However they are worded, all statements below give machine-learned estimates of the named method's results, not calculations or measurements. Some random noise has been added.

The ML-predicted r2SCAN number for the minimum segregation energy (interface minus semiconductor interior, at the most favourable site) of one Pd atom in an interstitial position sitting between the Pb film and the Si(110) surface (remark: an idealized interface) is -1.8 eV.
For one Cu atom in place of a host Ge atom as a nearest neighbour of B substituting for Si in SiGe (F-43m), the binding energy (energy released when two neutral defects form a neutral pair) expected from ML-predicted HSE06 is about 0.1 eV.
We report the ML-predicted HSE06 pair dissociation energy (energy needed to split the neutral pair into isolated neutral defects) for the centre in bixbyite Sc2O3 resulting from the capture of an interstitial Cr atom by the V_O defect as 1.0 eV.
Turning to TiN(001)/fluorite-type CaF2(110) with 6.0e14 atoms/cm² of Mn between film and substrate (remark: this method failed a lab check: a work of adhesion's change between two substrates), the ML-predicted r2SCAN+rVV10 work of separation (relaxed, with the impurity staying on whichever surface gives the lower energy) amounts to about 1.1 J/m².
Q: What is the ML-predicted r2SCAN bulk-to-interface segregation energy for a single Na interstitial at the plane of contact between amorphous Al2Si2O7 and Ge(001) (remark: an idealized interface; a learned potential made the glass)? A: -4.3 eV.
Within ML-predicted r2SCAN, the bulk-to-interface transfer energy (dopant energy at the best interface site minus that in the semiconductor) for interstitial Cl located at the Si(110)/Nb boundary (remark: an idealized interface) comes to -3.06 eV.
